Estimated by a model fitted to DFT

- cobalt aluminide (110)/zinc indium selenide (100): ML-r2SCAN+rVV10 (remark: this method failed a lab check: work of separation) ideal work of separation 1.39 J/m^2
- Cmcm TiSi2(021) on Ia-3 Dy2O3(110): ML-r2SCAN+rVV10 (remark: this method failed a lab check: work of separation) ideal work of separation 1.38 J/m^2